Machine-learning estimates, not calculations

crystal & symmetry & system & method & remark & result \\
\hline
SiC & P63mc & Mn migration by the interstitial mechanism, 4H, charge +1 & ML-predicted r2SCAN & - & migration energy 3.27 eV \\
wurtzite ZnO & - & Lu_Zn-P_Zn pair & ML-HSE06 & - & neutral binding energy -0.12 eV \\
BN & P63/mmc & migration of interstitial Co, hexagonal, charge 0 & ML-r2SCAN & - & migration barrier 0.16 eV \\
ZrO2 & P21/c & C on the Zr site paired with a Zr vacancy with charge -4, monoclinic & ML-HSE06 & - & diffusion barrier 3.54 eV \\
cubic BAs & F-43m & complex of an oxygen atom occupying an arsenic site and sulfur in place of one arsenic atom & surrogate HSE06 & - & energy released by the reaction O_As(+1) + S_As(+1) → O_As–S_As(+2) -0.14 eV \\
bixbyite Sc2O3 & - & Ca on Sc's site next to W on Sc's site & surrogate HSE06 & shallow levels aren't counted & ε(+2/+1) referenced to the valence band edge 2.6 eV \\
rutile SnO2 & P42/mnm & Al atom occupying a Sn site next to a Na atom at an interstitial site & ML-HSE06 & shallow levels aren't counted & transition level below conduction band (+1/0) 2.47 eV \\
monoclinic HfO2 & P21/c & one Mn atom in an interstitial position and the Ca-on-Hf substitution on neighbouring sites & ML-predicted HSE06 & shallow levels aren't counted & position of the +3/+2 level above the VBM 0.86 eV \\
B1 MgO & - & P on the Mg sublattice in the first coordination shell of one Li atom in place of a host Mg atom & ML-estimated HSE06 & - & charge-conserving binding energy for Li_Mg(-1) + P_Mg(-1) → Li_Mg–P_Mg(-2) -0.05 eV \\
In2O3 & - & -1 state of P interstitial, bixbyite & ML-predicted r2SCAN & - & migration barrier 1.59 eV \\
cubic CaF2 & - & N_F-H_i complex & ML-HSE06 & shallow levels aren't counted & thermodynamic +4/+3 level above the valence band 1.23 eV \\
HfZrO4 & Pc & La_Zr-Sc_Zr pair, an ordered alloy & ML-predicted HSE06 & shallow levels aren't counted & charge transition level (+2/+1) below the conduction band minimum 5.14 eV \\
fluorite CeO2 & - & B on Ce's site next to a vacancy of O & ML-predicted HSE06 & - & fixed-charge binding energy (q = 0) 0.96 eV \\
2H-WSe2 & P63/mmc & Sc_W substitutional defect as a nearest neighbour of one Zr atom in place of a host W atom & estimated HSE06 & shallow levels aren't counted & ε(0/-1) referenced to the valence band edge 0.15 eV \\
zinc-blende GaAs & F-43m & nearest-neighbor pair of W substituting for Ga and substitutional O on the As sublattice & ML-predicted HSE06 & - & E_B (neutral) 1.43 eV \\
wurtzite GaN & - & complex of P substituting for N and Y replacing a Ga atom & estimated HSE06 & shallow levels aren't counted & (+5/+4) level measured from the valence band maximum 0.04 eV \\